Estimates, from a fitted model

# ML-estimated fundamental gap [eV]; ML-estimated atomic volume Ω [Å³]; ML-estimated Debye temperature Θ_D [kelvin]; ML-estimated heat of formation [eV/atom]
K2Rb2Tl3Pb6Cl19: 3.45 30 142 -1.45
CsEuS0.6Se1.4: 1.61 33 164 -1.84
Ca0.3Ba0.7ReH9: 3.57 10.1 292 -0.24
KTiSe2: 0.84 24 250 -1.43
AsPSeS2: 2.15 25 187 -0.21
Cs10Te3PbO16: 2.76 22 176 -1.61
Sr3Li5ReO9: 2.61 11.3 430 -2.48
Sr3.88Ca0.12GaCN5: 2.54 16.7 322 -0.86
Ba0.95Sr0.05P: 1.08 33 223 -1.19
Sr2MoIrO6: 0.84 12.5 355 -2.30
ZnSc2S1.5Se2.5: 1.57 22 292 -1.69
K3Al3Si7S20: 3.96 23 288 -1.14
BeAg2SnS4: 2.29 21 258 -0.52
Zn0.85Co0.15Te: 1.73 28 220 -0.49
Cs2Pb(AsSe3)2: 1.45 33 134 -0.60
Tb2Sc2H10Se5O18: 4.81 12.0 335 -1.74
SrDy2Te4: 1.48 34 182 -1.69
Cd0.99Mn0.01Cl2: 5.86 25 183 -1.35
Na0.06YbAg0.94O2: 3.59 14.9 279 -2.40
Sr3Sb0.0424Bi1.0176N0.97O0.05: 0.87 28 262 -1.08
Cs0.02Rb0.98F: 10.13 23 226 -2.88
Tb1.6Gd0.4O3: 4.83 15.2 386 -3.85
Fe2S2O7: 3.54 11.9 466 -1.55
Rb2Si2HgSe6: 2.30 30 153 -0.85
Te2Ti3Se7I10: 1.17 34 132 -0.56
Cs2K0.75Na0.25ScI6: 2.97 45 116 -1.65
orthorhombic Sr3AsN (Pnma): 1.19 26 303 -1.06
CsCd4In5S12: 2.40 25 213 -0.83
Li2MnSnSe4: 1.90 25 217 -0.91
SrKIn5O9: 3.37 13.8 368 -2.08
Ba3DyRhO6: 2.27 16.1 337 -2.81
Cd0.2Ga0.8Sb0.7Te0.3: 0.83 29 233 -0.28